# Properties predicted by machine learning (not calculations)

When Hf<sub>3</sub>SnO<sub>8</sub> (#215) is calculated with ML-r2SCAN, the electronic dielectric permittivity ε<sub>el</sub> (r2SCAN meta-GGA) is 4.75. We ran ML-r2SCAN on BeRh<sub>2</sub>O<sub>4</sub> (#194) and found that its ε<sub>inf</sub> is 7.52. We ran ML-HSE06 on Ca<sub>12</sub>VCr<sub>2</sub>HN<sub>11</sub> (#144) and found that its ε<sub>inf</sub> is 6.17. When K3Li3GaSb2P (Ibam) is calculated with ML-r2SCAN, the electronic dielectric permittivity ε<sub>el</sub> (r2SCAN meta-GGA) is 6.85. When La<sub>2</sub>MgHfO<sub>6</sub> (#148) is calculated with ML-HSE06, the ε<sub>inf</sub> is 4.11. We ran ML-r2SCAN on K<sub>3</sub>La<sub>3</sub>Ge<sub>4</sub>SbP<sub>6</sub> (#2) and found that its electronic dielectric permittivity ε<sub>el</sub> (r2SCAN meta-GGA) is 9.0. We ran ML-r²SCAN+U and HSE06 on Te<sub>4</sub>OF<sub>11</sub> (#1) and found that its ε<sub>inf</sub> is 2.85. We ran ML-HSE06 on Sr3Y2Cu2PtO10 (C2/m) and found that its ε<sub>inf</sub> is 4.15. We ran ML-HSE06 on Rb<sub>2</sub>O<sub>2</sub> (#189) and found that its ε<sub>inf</sub> is 2.43. When K<sub>8</sub>Ge<sub>3</sub>MgBr<sub>16</sub> (#12) is calculated with ML-r2SCAN, the electronic dielectric permittivity ε<sub>el</sub> (r2SCAN meta-GGA) is 3.36. When Rb<sub>3</sub>AsSe<sub>3</sub> (#198) is calculated with ML-HSE06, the ε<sub>inf</sub> is 3.74. We ran ML-r2SCAN on Rb<sub>3</sub>Sr<sub>2</sub>NbO<sub>6</sub> (#12) and found that its electronic dielectric permittivity ε<sub>el</sub> (r2SCAN meta-GGA) is 3.51.